Surrogate-model predictions

Q: What does estimated r²SCAN+rVV10 give for cubic LaZn(110) on a rhombohedral MgAl2Se4(0001) substrate (remark: this method failed a lab check: work of separation)?
A: The work of separation is 0.55 J/m².

Q: What does estimated r²SCAN+rVV10 give for cubic Co2FeAl(110) on a cubic Ti3AlN(100) substrate?
A: The work of separation is 3.71 J/m².

Q: What does estimated r²SCAN+rVV10 give for cubic TiRu(110) on a hexagonal BaAgP(10-10) substrate (remark: this method failed a lab check: work of separation)?
A: The work of separation is 1.84 J/m².

Task: estimate the estimated r²SCAN+rVV10 result for cubic Cr(111) on a cubic ZrO2(111) substrate (remark: this method failed a lab check: work of separation).
Answer: work of separation 1.58 J/m²

Task: estimate the estimated r²SCAN+rVV10 result for Pnma SrIn2O4(100) on Cmcm BaPdS2(110).
Answer: work of separation 1.17 J/m²

Task: estimate the estimated r²SCAN+rVV10 result for cubic InTe(111) on a cubic LaNi2(111) substrate.
Answer: work of separation 2.05 J/m²

Task: estimate the estimated r²SCAN+rVV10 result for tetragonal BaHBr(001) on a cubic NaCl(100) substrate.
Answer: work of separation 0.17 J/m²

Q: What does estimated r²SCAN+rVV10 give for BaF2(110) with a La(001) overlayer (remark: this method failed a lab check: a work of adhesion's change between two substrates)?
A: The work of separation is 0.67 J/m².

Q: What does estimated r²SCAN+rVV10 give for LaInO3(100) with a Pb(111) overlayer (remark: this method failed a lab check: a work of adhesion's change between two substrates)?
A: The work of separation is 0.82 J/m².

Q: What does estimated r²SCAN+rVV10 give for I41md NbP(001) on Fd-3m Si(100) (remark: this method failed a lab check: work of separation)?
A: The work of separation is 3.01 J/m².

Task: estimate the estimated r²SCAN+rVV10 result for P-6m2 WC(11-20) on Pnma LaGaO3(001) (remark: this method failed a lab check: work of separation).
Answer: work of separation 2.01 J/m²

Task: estimate the estimated r²SCAN+rVV10 result for Fd-3m Ge(100) on R-3m NaInSe2(10-14).
Answer: work of separation 0.75 J/m²